Approximate values: calculated results with some random noise added.

Note that the approximate DFT-r2SCAN E$_{bind}$ (O$_{\mathrm{C}}$ (q = 0) + V$_{\mathrm{C}}$ (q = 0) ⇌ (O$_{\mathrm{C}}$–V$_{\mathrm{C}}$) (q = 0), positive means attraction) for the complex formed by the carbon vacancy and substitutional oxygen on the carbon site in 4H-SiC is about 2.8 eV.
Q: What is the approximate DFT-HSE06 charge-state transition level (0/+2) referenced to the VBM for interstitial H next to interstitial N in monoclinic HfO2 (P21/c) (remark: H_i–N_i can rearrange into a lower defect)? A: about 2.2 eV.
Approximate r2SCAN (Ansatz, on a learned potential's structure, grain ang: 18, mesh ang: 48, relaxed ang: 10) predicts the segregation energy normalized by the number of defects for a Σ11(113) Rh GB with P inserted interstitially at position 1 to be about -1.37 eV.
For Ru(0001) grown on cubic GaN(110) (remark: this method failed a lab check: work of separation), the approximate r2SCAN+rVV10 work of separation per unit area is 2.55 J m-2.
What does approximate DFT-r2SCAN give for the upper bound for the barrier height of long-range 3-D migration of interstitial chlorine (Cl$_{\mathrm{i}}$) diffusion in ZrSiO$_4$ (I4$_1$/amd, no. 141, zircon-type, q = +1)? 0.97 eV.
With the approximate HSE06 with spin–orbit coupling functional, the conduction band step from the first layer to the second layer for the ZnSTe (Te content 37.5%)/In$_{0.0625}$Al$_{0.125}$Ga$_{0.8125}$As interface on Ge(110) (remark: this method failed a lab check: barrier for electrons) works out to about 0.04 eV.
Using approximate DFT-HSE06, we find that the E$_{bind}$ (neutral defects, positive means attraction) for the complex formed by a substitutional phosphorus atom and a substitutional gallium atom in Ge-I is 1.02 eV.
For reference, the approximate DFT-r2SCAN lowest energy found relative to the nearest-neighbour configuration for defects 4.37 Å apart in charge state 0 for Ca on Al's site next to O on N's site in wurtzite AlN (P63mc) is 0.87 eV.
Estimated segregation energy normalized by the number of defects for the Cu Σ5(310) GB with S_i (site 1) + O_i (site 3) (approximate DFT-r2SCAN): about -1.03 eV.
If you need the impurity segregation energy (interface minus bulk GaAs) for Sn_Al or Sn_Ga at the AlAs/GaAs(001) interface (1.56×10¹⁴ per cm²), approximate DFT-HSE06 gives -0.10 eV.
Approximate PBE0 | the complex formed by substitutional gallium on the aluminum site and substitutional fluorine on the oxygen site in θ-Al$_2$O$_3$ | charge-state transition level (−1/+1) referenced to the VBM | 5.7 eV
If you need the metastable charge-state transition level (0/+1) referenced to the VBM for the complex formed by the indium vacancy and substitutional zirconium on the indium site in bixbyite In$_2$O$_3$ (remark: the host may rearrange around Zr_In–v_In(+1)), approximate DFT-r2SCAN gives 0.7 eV.
The migration barrier in all three dimensions obtained with approximate DFT-r2SCAN for Br migration by the interstitial mechanism in AlAs (F-43m, zinc-blende, charge -1) is about 0.39 eV.
We report the approximate DFT-HSE06 E$_{bind}$ (S$_{\mathrm{O}}$ (q = +1) + Cu$_{\mathrm{i}}$ (q = +1) ⇌ (S$_{\mathrm{O}}$–Cu$_{\mathrm{i}}$) (q = +2), positive means attraction) for S on O's site next to interstitial Cu in α-quartz SiO2 (P3221) (remark: S_O–Cu_i(+2) is lower with its parts further apart) as about 0.23 eV.
For the complex formed by antisite zinc on the gallium sublattice and substitutional nitrogen on the oxygen site in InGaZnO$_4$ (P2/m, no. 10, an ordered alloy) (remark: the host may rearrange around N_O–Zn_Ga(+4); N_O–Zn_Ga(+4) may not be converged; N_O(+4) may not be converged), we find the approximate DFT-HSE06 E$_{bind}$ (N$_{\mathrm{O}}$ (q = +4) + Zn$_{\mathrm{Ga}}$ (q = 0) ⇌ (N$_{\mathrm{O}}$–Zn$_{\mathrm{Ga}}$) (q = +4), positive means attraction) to be 1.79 eV.
The approximate DFT-HSE06 value of the metastable charge-state transition level (+6/+7) under the CBM for S on O's site next to W on Hf's site in monoclinic HfO2 (P21/c) (remark: S_O–W_Hf(+6) may not be converged; the host may rearrange around S_O–W_Hf(+6); a level of S_O–W_Hf may be missing) is about 5.8 eV.
Property: E$_{bind}$ (neutral defects, positive means attraction); system: interstitial C next to interstitial N in 4H-SiC (P63mc) (remark: N_i can rearrange into a lower defect); approximate DFT-HSE06 value: about 3.2 eV.
The approximate DFT-r2SCAN data give the impurity segregation energy (interface minus bulk GaAs) for the Al$_{0.25}$Ga$_{0.75}$As/GaAs(001) heterojunction with an interfacial N_As defect (0.78×10¹⁴ per cm²) as -0.39 eV.
